Machine-learning estimates, not calculations

[ML-predicted r2SCAN+rVV10] ZrTe₂(0001) [P3̄m1] on a GeTe(112̄0) [R3m] substrate (remark: this method failed a lab check: work of separation): ideal work of separation (W_sep) = 0.32 J/m^2
[ML-predicted r2SCAN+rVV10] Bi(0001) bonded to Y₂Si₂O₇(111) (thortveitite type) (remark: this method failed a lab check: a work of adhesion's change between two substrates): separation work = 0.35 J/m^2
[ML-predicted r2SCAN+rVV10] Fm-3m Rh(110) on I4/mmm TiAl3(001): ideal work of separation (W_sep) = 5.28 J/m^2
[ML-predicted r2SCAN+rVV10] LuRh₂(110) [Fd3̄m] on a Sr₂B₂O₅(001) [P2₁/c] substrate (remark: this method failed a lab check: work of separation): ideal work of separation (W_sep) = 1.4 J/m^2
[ML-predicted r2SCAN+rVV10] Si(100) [Fd3̄m] on a SrCuAs(101̄0) [P6₃/mmc] substrate: ideal work of separation (W_sep) = 1.46 J/m^2
[ML-predicted r2SCAN+rVV10] Ta₂Se(001) [P4/nmm] on a ScNi₂(111) [Fd3̄m] substrate: ideal work of separation (W_sep) = 1.37 J/m^2
[ML-predicted r2SCAN+rVV10] Pt₃Ge(101) [I4/mcm] on a GaS(0001) [P6₃/mmc] substrate (remark: this method failed a lab check: work of separation): ideal work of separation (W_sep) = 0.59 J/m^2
[ML-predicted r2SCAN+rVV10] Fm-3m DyH2(110) on F-43m SiC(110) (remark: this method failed a lab check: work of separation): ideal work of separation (W_sep) = 2.4 J/m^2
[ML-predicted r2SCAN+rVV10] GeTe(112̄0) [R3m] on a SrZrO₃(010) [Pnma] substrate: ideal work of separation (W_sep) = 0.67 J/m^2
[ML-predicted r2SCAN+rVV10] SrSn(010) [Cmcm] on an YPd₃(111) [Pm3̄m] substrate: ideal work of separation (W_sep) = 1.62 J/m^2
[ML-predicted r2SCAN+rVV10] HfTe₂(0001) [P3̄m1] on a SrNbO₃(010) [Pnma] substrate: ideal work of separation (W_sep) = 1.08 J/m^2
[ML-predicted r2SCAN+rVV10] BaMg₂Sb₂(0001) [P3̄m1] on a K₂Se(111) [Fm3̄m] substrate: ideal work of separation (W_sep) = 0.45 J/m^2
[ML-predicted r2SCAN+rVV10] Nb₃Se₄(101̄0) [P6₃/m] on a ZrTe₃(001) [P2₁/m] substrate: ideal work of separation (W_sep) = 0.93 J/m^2
[ML-predicted r2SCAN+rVV10] NaH(100) [Fm3̄m] on a SrWO₄(101) [I4₁/a] substrate: ideal work of separation (W_sep) = 0.5 J/m^2
[ML-predicted r2SCAN+rVV10] Ti₃B₄(001) [Immm] on a BaTiO₃(010) [Amm2] substrate (remark: this method failed a lab check: work of separation): ideal work of separation (W_sep) = 1.93 J/m^2
[ML-predicted r2SCAN+rVV10] La(111) bonded to SrO(001) (rock salt type) (remark: this method failed a lab check: a work of adhesion's change between two substrates): separation work = 0.97 J/m^2
[ML-predicted r2SCAN+rVV10] Y₅Ge₃(101̄0) [P6₃/mcm] on a TaS₂(0001) [P6₃/mmc] substrate: ideal work of separation (W_sep) = 2.7 J/m^2
[ML-predicted r2SCAN+rVV10] MgSb₂O₆(001) [P4₂/mnm] on a CeO₂(111) [Fm3̄m] substrate: ideal work of separation (W_sep) = 1.62 J/m^2
[ML-predicted r2SCAN+rVV10] Ga(010) bonded to CoSi₂(111) (fluorite type) (remark: this method has passed no lab check, and failed one on pairs that react): separation work = 2.57 J/m^2
[ML-predicted r2SCAN+rVV10] HfO₂(110) [Fm3̄m] on a MgSe₂(110) [Pa3̄] substrate: ideal work of separation (W_sep) = 1.34 J/m^2
[ML-predicted r2SCAN+rVV10] V₃B₄(001) [Immm] on a Ta₂B(001) [I4/mcm] substrate: ideal work of separation (W_sep) = 6.16 J/m^2
[ML-predicted r2SCAN+rVV10] Ag(111) [Fm3̄m] on an YNiBi(110) [F4̄3m] substrate (remark: this method failed a lab check: work of separation): ideal work of separation (W_sep) = 1.69 J/m^2
[ML-predicted r2SCAN+rVV10] Nb(110) on PtSi(111) (MnP structure) (remark: this method has passed no lab check, and failed one on pairs that react): separation work = 3.85 J/m^2
[ML-predicted r2SCAN+rVV10] Ce(111) on B-ended Ta2B(001) (CuAl2 structure) (remark: this method has passed no lab check, and failed one on pairs that react): separation work = 3.47 J/m^2